{"formula": "In₀.₆₈₇₅Al₀.₃₁₂₅Sb₀.₈₁₂₅P₀.₁₈₇₅–In₀.₇₅Ga₀.₂₅As₀.₁₈₇₅P₀.₈₁₂₅ heterointerface, (001) orientation, at the in-plane lattice constant of In₀.₂₅Al₀.₇₅As", "xc": "ML-HSE06+SOC", "remark": "this method failed a lab check", "conduction band step from In₀.₆₈₇₅Al₀.₃₁₂₅Sb₀.₈₁₂₅P₀.₁₈₇₅ to In₀.₇₅Ga₀.₂₅As₀.₁₈₇₅P₀.₈₁₂₅ [eV]": -0.29}
{"formula": "InAsP (P content 93.75%)–In₀.₈₁₂₅Al₀.₀₆₂₅Ga₀.₁₂₅As heterointerface, (001) orientation, at the in-plane lattice constant of InAs", "xc": "ML-HSE06+SOC", "remark": "this method failed a lab check", "conduction band step from InAs₀.₀₆₂₅P₀.₉₃₇₅ to In₀.₈₁₂₅Al₀.₀₆₂₅Ga₀.₁₂₅As [eV]": -0.35}
{"formula": "In0.625Ga0.375P/In0.0625Ga0.9375P on AlP0.75Sb0.25(001)", "xc": "ML-HSE06+SOC", "remark": "this method failed a lab check", "conduction band step from In₀.₆₂₅Ga₀.₃₇₅P to In₀.₀₆₂₅Ga₀.₉₃₇₅P [eV]": 0.05}
{"formula": "GaAsSb (Sb content 87.5%)–In₀.₅₆₂₅Al₀.₄₃₇₅As₀.₂₅P₀.₇₅ heterointerface, (001) orientation, at the in-plane lattice constant of InAs", "xc": "ML-HSE06+SOC", "remark": "this method failed a lab check", "conduction band step from GaAs₀.₁₂₅Sb₀.₈₇₅ to In₀.₅₆₂₅Al₀.₄₃₇₅As₀.₂₅P₀.₇₅ [eV]": 0.06}
{"formula": "GaAs–GaAsP (P content 18.75%) heterointerface, (110) orientation, at the in-plane lattice constant of CdS₀.₆₂₅Se₀.₃₇₅", "xc": "ML-HSE06+SOC", "remark": "this method failed a lab check", "conduction band step from GaAs to GaAs₀.₈₁₂₅P₀.₁₈₇₅ [eV]": 0.07}
{"formula": "GaAs/In0.9375Ga0.0625As0.625Sb0.375 on GaAs(001)", "xc": "ML-HSE06+SOC", "remark": "this method failed a lab check", "conduction band step from GaAs to In₀.₉₃₇₅Ga₀.₀₆₂₅As₀.₆₂₅Sb₀.₃₇₅ [eV]": -0.45}
{"formula": "Hg0.5625Mg0.4375S0.5625Te0.4375/Hg0.5Zn0.5Se on InP(001)", "xc": "ML-HSE06+SOC", "remark": "this method failed a lab check", "conduction band step from Hg₀.₅₆₂₅Mg₀.₄₃₇₅S₀.₅₆₂₅Te₀.₄₃₇₅ to Hg₀.₅Zn₀.₅Se [eV]": -0.34}
{"formula": "InGaP (In content 50%)–AlGaP (Al content 25%) heterointerface, (001) orientation, at the in-plane lattice constant of GaAs", "xc": "ML-HSE06+SOC", "remark": "this method failed a lab check", "conduction band step from In₀.₅Ga₀.₅P to Al₀.₂₅Ga₀.₇₅P [eV]": -0.19}
{"formula": "Al0.875Ga0.125As0.625P0.375/Al0.875Ga0.125As on GaAs(001)", "xc": "ML-HSE06+SOC", "remark": "this method failed a lab check", "conduction band step from Al₀.₈₇₅Ga₀.₁₂₅As₀.₆₂₅P₀.₃₇₅ to Al₀.₈₇₅Ga₀.₁₂₅As [eV]": 0.18}
{"formula": "Zn₀.₅₆₂₅Mg₀.₄₃₇₅S₀.₃₁₂₅Se₀.₆₈₇₅–In₀.₅₆₂₅Ga₀.₄₃₇₅As₀.₁₂₅P₀.₈₇₅ heterointerface, (110) orientation, at the in-plane lattice constant of Ge", "xc": "ML-HSE06+SOC", "remark": "this method failed a lab check", "conduction band step from Zn₀.₅₆₂₅Mg₀.₄₃₇₅S₀.₃₁₂₅Se₀.₆₈₇₅ to In₀.₅₆₂₅Ga₀.₄₃₇₅As₀.₁₂₅P₀.₈₇₅ [eV]": -0.19}
{"formula": "ZnSSe (Se content 12.5%)–ZnSTe (Te content 6.25%) heterointerface, (001) orientation, at the in-plane lattice constant of ZnS", "xc": "ML-HSE06+SOC", "remark": "this method failed a lab check", "conduction band step from ZnS₀.₈₇₅Se₀.₁₂₅ to ZnS₀.₉₃₇₅Te₀.₀₆₂₅ [eV]": -0.03}
{"formula": "In0.9375Ga0.0625P/Al0.3125Ga0.6875As0.9375Sb0.0625 on In0.375Al0.625As(001)", "xc": "ML-HSE06+SOC", "remark": "this method failed a lab check", "conduction band step from In₀.₉₃₇₅Ga₀.₀₆₂₅P to Al₀.₃₁₂₅Ga₀.₆₈₇₅As₀.₉₃₇₅Sb₀.₀₆₂₅ [eV]": 0.22}
{"formula": "Al0.375Ga0.625P/GaAs0.5P0.5 on GaAs(001)", "xc": "ML-HSE06+SOC", "remark": "this method failed a lab check", "conduction band step from Al₀.₃₇₅Ga₀.₆₂₅P to GaAs₀.₅P₀.₅ [eV]": 0.33}
{"formula": "InGaAs (In content 12.5%)–In₀.₁₈₇₅Al₀.₁₂₅Ga₀.₆₈₇₅As heterointerface, (001) orientation, at the in-plane lattice constant of AlAs₀.₉₃₇₅P₀.₀₆₂₅", "xc": "ML-HSE06+SOC", "remark": "this method failed a lab check", "conduction band step from In₀.₁₂₅Ga₀.₈₇₅As to In₀.₁₈₇₅Al₀.₁₂₅Ga₀.₆₈₇₅As [eV]": 0.08}
{"formula": "CdTe–InAlSb (In content 81.25%) heterointerface, (001) orientation, at the in-plane lattice constant of Cd₀.₅₆₂₅Mg₀.₄₃₇₅Te", "xc": "ML-HSE06+SOC", "remark": "this method failed a lab check", "conduction band step from CdTe to In₀.₈₁₂₅Al₀.₁₈₇₅Sb [eV]": -0.24}
{"formula": "In0.4375Ga0.5625As/In0.375Ga0.625As0.375P0.625 on InP(001)", "xc": "ML-HSE06+SOC", "remark": "this method failed a lab check", "conduction band step from In₀.₄₃₇₅Ga₀.₅₆₂₅As to In₀.₃₇₅Ga₀.₆₂₅As₀.₃₇₅P₀.₆₂₅ [eV]": 0.32}
{"formula": "SiSn (Sn content 12.5%)–Si₀.₄₀₆₂₅Ge₀.₅₃₁₂₅Sn₀.₀₆₂₅ heterointerface, (001) orientation, at the in-plane lattice constant of GaAs", "xc": "ML-HSE06+SOC", "remark": "this method failed a lab check", "conduction band step from Si₀.₈₇₅Sn₀.₁₂₅ to Si₀.₄₀₆₂₅Ge₀.₅₃₁₂₅Sn₀.₀₆₂₅ [eV]": 0.33}
{"formula": "HgMgSe (Hg content 31.25%)–AlP heterointerface, (110) orientation, at the in-plane lattice constant of GaSb", "xc": "ML-HSE06+SOC", "remark": "this method failed a lab check", "conduction band step from Hg₀.₃₁₂₅Mg₀.₆₈₇₅Se to AlP [eV]": 0.12}
{"formula": "GaAs0.4375Sb0.5625/AlAs on InP(001)", "xc": "ML-HSE06+SOC", "remark": "this method failed a lab check", "conduction band step from GaAs₀.₄₃₇₅Sb₀.₅₆₂₅ to AlAs [eV]": 0.05}
{"formula": "AlAsSb (Sb content 25%)–InAlAs (In content 12.5%) heterointerface, (001) orientation, at the in-plane lattice constant of In₀.₂₅Al₀.₇₅As", "xc": "ML-HSE06+SOC", "remark": "this method failed a lab check", "conduction band step from AlAs₀.₇₅Sb₀.₂₅ to In₀.₁₂₅Al₀.₈₇₅As [eV]": 0.00}
{"formula": "InGaSb (In content 31.25%)–In₀.₆₈₇₅Al₀.₁₂₅Ga₀.₁₈₇₅As heterointerface, (001) orientation, at the in-plane lattice constant of In₀.₈₇₅Al₀.₁₂₅As", "xc": "ML-HSE06+SOC", "remark": "this method failed a lab check", "conduction band step from In₀.₃₁₂₅Ga₀.₆₈₇₅Sb to In₀.₆₈₇₅Al₀.₁₂₅Ga₀.₁₈₇₅As [eV]": -0.65}
{"formula": "In0.5625Ga0.4375As0.125P0.875/Zn0.125Mg0.875S0.875Se0.125 on GaAs(001)", "xc": "ML-HSE06+SOC", "remark": "this method failed a lab check", "conduction band step from In₀.₅₆₂₅Ga₀.₄₃₇₅As₀.₁₂₅P₀.₈₇₅ to Zn₀.₁₂₅Mg₀.₈₇₅S₀.₈₇₅Se₀.₁₂₅ [eV]": 0.49}
{"formula": "In₀.₄₃₇₅Ga₀.₅₆₂₅As₀.₉₃₇₅Sb₀.₀₆₂₅–InGaAs (In content 31.25%) heterointerface, (001) orientation, at the in-plane lattice constant of In₀.₂₅Ga₀.₇₅As", "xc": "ML-HSE06+SOC", "remark": "this method failed a lab check", "conduction band step from In₀.₄₃₇₅Ga₀.₅₆₂₅As₀.₉₃₇₅Sb₀.₀₆₂₅ to In₀.₃₁₂₅Ga₀.₆₈₇₅As [eV]": 0.05}
{"formula": "AlAsSb (Sb content 93.75%)–AlSb heterointerface, (110) orientation, at the in-plane lattice constant of Ge", "xc": "ML-HSE06+SOC", "remark": "this method failed a lab check", "conduction band step from AlAs₀.₀₆₂₅Sb₀.₉₃₇₅ to AlSb [eV]": 0.03}
{"formula": "ZnSe/InP on GaAs0.75Sb0.25(001)", "xc": "ML-HSE06+SOC", "remark": "this method failed a lab check", "conduction band step from ZnSe to InP [eV]": -0.32}
{"formula": "InPSb (Sb content 6.25%)–Ga₀.₁₈₇₅Al₀.₈₁₂₅As₀.₆₈₇₅Sb₀.₃₁₂₅ heterointerface, (001) orientation, at the in-plane lattice constant of InP", "xc": "ML-HSE06+SOC", "remark": "this method failed a lab check", "conduction band step from InP₀.₉₃₇₅Sb₀.₀₆₂₅ to Ga₀.₁₈₇₅Al₀.₈₁₂₅As₀.₆₈₇₅Sb₀.₃₁₂₅ [eV]": 0.64}
{"formula": "In0.25Al0.75As/Hg0.125Zn0.5Mg0.375Se on InP(110)", "xc": "ML-HSE06+SOC", "remark": "this method failed a lab check", "conduction band step from In₀.₂₅Al₀.₇₅As to Hg₀.₁₂₅Zn₀.₅Mg₀.₃₇₅Se [eV]": -0.48}
{"formula": "AlGaP (Al content 6.25%)–In₀.₁₂₅Al₀.₈₇₅As₀.₈₁₂₅P₀.₁₈₇₅ heterointerface, (001) orientation, at the in-plane lattice constant of GaSb", "xc": "ML-HSE06+SOC", "remark": "this method failed a lab check", "conduction band step from Al₀.₀₆₂₅Ga₀.₉₃₇₅P to In₀.₁₂₅Al₀.₈₇₅As₀.₈₁₂₅P₀.₁₈₇₅ [eV]": 0.40}
{"formula": "AlGaSb (Al content 93.75%)–CdMgS (Cd content 25%) heterointerface, (001) orientation, at the in-plane lattice constant of GaP₀.₀₆₂₅Sb₀.₉₃₇₅", "xc": "ML-HSE06+SOC", "remark": "this method failed a lab check", "conduction band step from Al₀.₉₃₇₅Ga₀.₀₆₂₅Sb to Cd₀.₂₅Mg₀.₇₅S [eV]": -0.53}
{"formula": "AlAs0.1875P0.8125/MgS0.9375Se0.0625 on GaAs(001)", "xc": "ML-HSE06+SOC", "remark": "this method failed a lab check", "conduction band step from AlAs₀.₁₈₇₅P₀.₈₁₂₅ to MgS₀.₉₃₇₅Se₀.₀₆₂₅ [eV]": 0.59}
{"formula": "In₀.₆₈₇₅Ga₀.₃₁₂₅As₀.₈₇₅Sb₀.₁₂₅–InP heterointerface, (001) orientation, at the in-plane lattice constant of GaSb", "xc": "ML-HSE06+SOC", "remark": "this method failed a lab check", "conduction band step from In₀.₆₈₇₅Ga₀.₃₁₂₅As₀.₈₇₅Sb₀.₁₂₅ to InP [eV]": 0.44}
{"formula": "GaAs0.75Sb0.25/Hg0.0625Mg0.9375S on Si0.1875Ge0.8125(001)", "xc": "ML-HSE06+SOC", "remark": "this method failed a lab check", "conduction band step from GaAs₀.₇₅Sb₀.₂₅ to Hg₀.₀₆₂₅Mg₀.₉₃₇₅S [eV]": 0.15}